{"compound": "Ni2AlSi(210) surface", "space_group": "Fm-3m", "method": "ML-RPBE", "CO adsorption energy (RPBE) [eV]": -0.8}